Estimated by a model fitted to DFT

Crystal; System; Functional; Result
3C-SiC; -1 state of As_Si–V_Si pair; ML-r2SCAN; migration barrier 3.87 eV
CdTe; C_int(0), zinc-blende; ML-predicted r2SCAN; rate-limiting migration barrier 0.77 eV
wurtzite BeO; In_int(+3); ML-HSE06; activation energy for migration 1.95 eV
β-Ga2O3; Cr(i) in the +2 charge state; estimated r2SCAN; hopping barrier for long-range diffusion 0.71 eV